Estimates for ideal, clean interfaces

the hexagonal Zr<sub>5</sub>Al<sub>3</sub>C(10-10)/hexagonal NbN(10-12) interface was studied in ML-estimated r2SCAN+rVV10, where its work of separation W<sub>sep</sub> equals 3.74 J/m^2. Within ML-estimated r2SCAN+rVV10, the L12 VRh<sub>3</sub>(100)/rhombohedral perovskite LaCuO<sub>3</sub>(01-12) interface is found to have a work of separation W<sub>sep</sub> of 5.72 J/m^2. Within ML-estimated r2SCAN+rVV10, the B35 CoSn(0001)/L12 NbRh<sub>3</sub>(100) interface is found to have a work of separation W<sub>sep</sub> of 4.75 J/m^2. the orthorhombic NiSi(001)/tetragonal CuMnAs(001) interface was studied in ML-estimated r2SCAN+rVV10, where its work of separation W<sub>sep</sub> equals 3.14 J/m^2. Within ML-estimated r2SCAN+rVV10, the rhombohedral Ti<sub>8</sub>C<sub>5</sub>(01-12)/orthorhombic RuAs<sub>2</sub>(101) interface (remark: this method failed a lab check: work of separation) is found to have a work of separation W<sub>sep</sub> of 3.42 J/m^2. Within ML-estimated r2SCAN+rVV10, the hexagonal Ta<sub>5</sub>N<sub>6</sub>(0001)/cubic ZrB<sub>12</sub>(111) interface is found to have a work of separation W<sub>sep</sub> of 4.15 J/m^2. Within ML-estimated r2SCAN+rVV10, the hexagonal MgB<sub>2</sub>(0001)/rhombohedral RbSmS<sub>2</sub>(0001) interface (remark: this method failed a lab check: work of separation) is found to have a work of separation W<sub>sep</sub> of 0.55 J/m^2. the tetragonal Mo<sub>2</sub>B(001)/tetragonal SmSF(001) interface was studied in ML-estimated r2SCAN+rVV10 (remark: this method failed a lab check: work of separation), where its work of separation W<sub>sep</sub> equals 2.57 J/m^2. Within ML-estimated r2SCAN+rVV10, the CsCl-type ErMg(110)/hexagonal TaSi<sub>2</sub>(10-10) interface is found to have a work of separation W<sub>sep</sub> of 3.15 J/m^2. Within ML-estimated r2SCAN+rVV10, the cubic Pd<sub>16</sub>S<sub>7</sub>(110)/cubic HoTe(100) interface is found to have a work of separation W<sub>sep</sub> of 2.2 J/m^2. Within ML-estimated r2SCAN+rVV10, an Y(0001)/CrB-structured YSi(010) stack (remark: this method has passed no lab check, and failed one on pairs that react) is found to have a work of separation W<sub>sep</sub> of 1.87 J/m^2. Within ML-estimated r2SCAN+rVV10, the face-centered cubic Au(100)/orthorhombic Sr<sub>2</sub>Sn(100) interface (remark: this method failed a lab check: work of separation) is found to have a work of separation W<sub>sep</sub> of 1.95 J/m^2. Within ML-estimated r2SCAN+rVV10, the orthorhombic Pt<sub>2</sub>Ge<sub>3</sub>(001)/orthorhombic Y<sub>3</sub>GaO<sub>6</sub>(110) interface (remark: this method failed a lab check: work of separation) is found to have a work of separation W<sub>sep</sub> of 1.22 J/m^2. K(110) on TiO2(110) (rutile structure) was studied in ML-estimated r2SCAN+rVV10 (remark: this method failed a lab check: a work of adhesion's change between two substrates), where its work of separation W<sub>sep</sub> equals 1.32 J/m^2. the cubic NbN(100)/tetragonal CdGeAs<sub>2</sub>(101) interface was studied in ML-estimated r2SCAN+rVV10 (remark: this method failed a lab check: work of separation), where its work of separation W<sub>sep</sub> equals 0.66 J/m^2. Within ML-estimated r2SCAN+rVV10, the SnSe(100) [Pnma]/B1 LiF(100) interface is found to have a work of separation W<sub>sep</sub> of 0.28 J/m^2.